Surrogate-model predictions

compound  functional  remark  interfacial work of separation [J/m2]
hexagonal WSe₂ (0001) covered by cubic Li (111)  ML-r²SCAN+rVV10  this method failed a lab check: work of separation  0.8
cubic TbZn (100) covered by hexagonal Ti (10-11)  ML-r²SCAN+rVV10  -  3.3
Pm-3m YMg(110) on P-3m1 Ta2C(01-11)  ML-r²SCAN+rVV10  -  2.7
orthorhombic TiB (210) covered by tetragonal TiAl (001)  ML-r²SCAN+rVV10  -  4.2
tetragonal FePt (100) covered by cubic Fe₄N (100)  ML-r²SCAN+rVV10  -  5.3
rhombohedral Ti₅Al₂C₃ (0001) covered by cubic Cu₃Au (111)  ML-r²SCAN+rVV10  -  4
film of Pb (111) on TiAl-terminated Ti₃AlC (111)  ML-r²SCAN+rVV10  this method has passed no lab check, and failed one on pairs that react  2.2
cubic Ag (100) covered by cubic HoHg (110)  ML-r²SCAN+rVV10  -  2.1
cubic VRh₃ (110) covered by hexagonal YCu₅ (10-10)  ML-r²SCAN+rVV10  -  3.9
tetragonal LaOBr (001) covered by tetragonal Ta₂Ni (110)  ML-r²SCAN+rVV10  this method failed a lab check: work of separation  0.9
tetragonal Mo₅Si₃ (100) covered by hexagonal NbAu₂ (10-11)  ML-r²SCAN+rVV10  -  3.7
orthorhombic TaNi₃ (001) covered by hexagonal Ti₂AlN (0001)  ML-r²SCAN+rVV10  -  5.3
trigonal AlAsO₄ (01-12) covered by rhombohedral IrF₃ (10-14)  ML-r²SCAN+rVV10  -  2
tetragonal TaAs (001) covered by orthorhombic Nb₃B₄ (001)  ML-r²SCAN+rVV10  -  4.3
cubic Na₂S (111) covered by orthorhombic PbBr₂ (001)  ML-r²SCAN+rVV10  -  0.5
rhombohedral Al₂O₃ (0001) covered by cubic ZrRu (111)  ML-r²SCAN+rVV10  this method failed a lab check: work of separation  3.4
cubic ThN (100) covered by cubic TiN (100)  ML-r²SCAN+rVV10  -  1.4
film of RuAl (110) on Ca-terminated CaZrO₃ (010)  ML-r²SCAN+rVV10  this method failed a lab check: a work of adhesion's change between two substrates  1.2
monoclinic Ga₄GeO₈ (20-1) covered by rhombohedral Bi (0001)  ML-r²SCAN+rVV10  this method failed a lab check: work of separation  0.4
Pm-3m ErMg(110) on I4/m Ti5Te4(100)  ML-r²SCAN+rVV10  -  1.5
film of Ce (001) on Li₂O (111)  ML-r²SCAN+rVV10  this method failed a lab check: a work of adhesion's change between two substrates  0.7
hexagonal CuScO₂ (10-10) covered by cubic SrS (100)  ML-r²SCAN+rVV10  -  0.5
monoclinic SrBiO₃ (10-1) covered by cubic MgRh₂O₄ (110)  ML-r²SCAN+rVV10  -  2.6
rhombohedral BaSnF₆ (11-20) covered by hexagonal NbGe₂ (0001)  ML-r²SCAN+rVV10  this method failed a lab check: work of separation  0.9